Rh₂Ca₃ in P-3m1 / ML-r²SCAN / plasma frequency along the direction where it is lowest 2.8 eV
ScSiGa₁₁ in C2/m / ML-r²SCAN / mean ε2 over 800–2500 nm (interband only, no Drude term) 99
Nb2Rh3 in Fdd2 / ML-r²SCAN / volume-specific absorption cross-section σ_abs/V of a small sphere in H₂O (400–700 nm) 8.3 μm²/μm³
Ir₂Pt in P6₃/mmc / ML-r²SCAN / single-crystal elastic constant C33 527 GPa
LiRh₆Mg₅ in Immm / ML-r²SCAN / interband contribution to ε2 at 2 eV 9
Pd₂As₂O₇ in C2/m / ML-r2SCAN shifted to the HSE06 gap / Abbe coefficient 11
Ag₄NbMg₃ in P4/mmm / ML-r²SCAN / electronic DOS g(EF) 0.40 per eV per atom
Re₃Mn₂Ge₃B₃ in Cm / ML-r²SCAN / volume 12 Å³ per atom
Mn₈VNb₃ in R-3m / ML-r²SCAN / r.m.s. Fermi speed 1.4 ×10⁵ m/s
Gd2Mo4O15 in P21/c / ML-r2SCAN with spin–orbit coupling / conduction-band spin splitting 0 meV
Co₂MoB₂ in I4/mmm / ML-r²SCAN / vl 8.3 km s⁻¹
CaMo8Pb7O32 in C2/c / ML-r2SCAN shifted to the HSE06 gap / static refractive index n(0) 2.2